Approximate values from a learned model for known or invented materials (not simulated directly).

Within ML-HSE06, tetragonal Ag1 Nb1 O4 Zn1(110) surface (space group P4322) (from the bulk band edges) is found to have an ionization energy of 6.73 eV.
orthorhombic Ac2 Ba1 Te4(130) surface (space group Cmcm) (from the bulk band edges) was studied in ML-r2SCAN+rVV10, where its ionization energy equals 4.75 eV.